Formula  Symmetry  Method  Remark  Result
cubic Fe9V7Sb8  No. 216  ML-DFT-r2SCAN  -  predicted band-gap energy 0.0 eV
monoclinic ordered Ba0.25Sr0.75ZrO3  No. 6  ML-DFT-r2SCAN  -  static dielectric constant κ 40
orthorhombic ordered Nd3YGa2Te1.5S0.5  No. 63  ML-DFT-HSE06  4f levels left out  predicted band-gap energy 0.0 eV
Si0.78125Ge0.125Sn0.09375/Al0.125Ga0.875As0.8125P0.1875 interface, pseudomorphic on Ge(001)  -  ML-HSE06+SOC  this method failed a lab check  conduction band offset ΔEc (positive if lower in the first layer) 0.5 eV